Surrogate-model predictions

Calculations on diffusion of the W_Zn-V_Zn complex in ZnS (zinc sulfide) (F-43m) (zinc-blende, q = +2) with ML-estimated hybrid DFT (HSE06) yield a migration barrier of 2.05 eV.